Estimates from a network trained on simulations for materials that may not exist (not simulated directly).

crystal & symmetry & system & method & remark & result \\
\hline
Al3 La1 Te6 & P2/c, No. 13 & La diffusion via vacancies, ion charge: 2, path: the easiest & ML-r²SCAN on a learned potential's paths & - & migration barrier 1.54 eV \\
LaBi3S6 & P21/m & S on Bi's site & ML-r²SCAN with HSE06 band edges & further charges may be stable & transition level above valence band (+1/0) 0.81 eV \\
ScPt contact on 4H-SiC(0001̄) & - & - & ML-r²SCAN with HSE06 band edges & this method failed a lab check & electron barrier 1.68 eV \\
Br9 Ca1 Mg2 P1 Sn3 & R3̄m, No. 166 & - & ML-r²SCAN+rVV10 & - & estimated band gap 1.75 eV \\
RuSb contact on GaSb(110) & - & - & ML-r²SCAN with HSE06 band edges & this method failed a lab check & electron barrier 0.41 eV \\
InAs₀.₉₃₇₅Sb₀.₀₆₂₅/In₀.₄₃₇₅Ga₀.₅₆₂₅As₀.₀₆₂₅P₀.₄₃₇₅Sb₀.₅ heterostructure on a (001) InAs substrate & - & - & ML-HSE06 + SOC & this method failed a lab check & hole barrier from the first layer into the second -0.21 eV \\
Cs2Li3I5 & C2/m & (11-2) surface, from the bulk band edges & ML-HSE06 & - & ionization energy 6.23 eV \\
Cd2 Hg1 S2 Se1 & Cmc2₁, No. 36 & La incorporated on the Hg sublattice (La_Hg) & ML-r²SCAN+rVV10 with HSE06 band edges & further charges may be stable & transition level above valence band (+1/0) 1.37 eV \\
largely disordered PdY on top of amorphous Al₂O₃, interfacial oxygen 4.5 nm⁻² & - & - & ML-r2SCAN & a learned potential made the glass & unrelaxed work of separation 3.41 J/m² \\
Bi1 Pb1 Sb4 & P4/nmm, No. 129 & - & ML-r²SCAN+rVV10 & - & bulk modulus 41.9 GPa \\
Ga7AlP8 & F-43m & - & ML-r²SCAN+rVV10 & - & shear modulus 57 GPa \\
NbMg₂S₂ homobilayer & - & - & ML-r²SCAN+rVV10 & this method failed a lab check & work of separation 0.398 J/m² \\